## In0.375Ga0.625As0.4375Sb0.5625/In0.5625Al0.4375As on InAs0.4375P0.5625(110)
ML-HSE06 + SOC results
remark: this method failed a lab check
hole barrier from the first layer into the second: 0.7 eV

## Y-Mn-Hf-Al compound Y2MnHf3Al4 (P-4m2)
ML-r²SCAN results
estimated band gap: 0.0 eV

## cubic O$_3$RaTc(100) surface (#221)
ML-r²SCAN results
ionization potential: 2.7 eV

## triclinic Cl$_2$Re$_3$Se$_4$Tl (#2), S$_{Cl}$ center, in the growth that favours it most
ML-r2SCAN+rVV10 with HSE06 band edges results
remark: further charges may be stable
formation energy with Fermi level in mid gap: 0.7 eV

## cubic CuHf$_2$Mo (#225)
ML-r²SCAN results
estimated band gap: 0.0 eV

## amorphous Zr0.9Ba0.1O1.9 on Ga2AsP
ML-r2SCAN with hybrid band edges results
remark: a learned potential made the glass; this method failed a lab check
electron barrier: 1.2 eV

## cubic Hg$_8$Mn$_4$Ni$_8$W (#230)
ML-r²SCAN results
estimated band gap: 0.0 eV

## amorphous calcium zirconium oxide (Zr/(Ca+Zr) = 0.44)
ML-r²SCAN results
remark: a learned potential made the glass
static dielectric constant: 17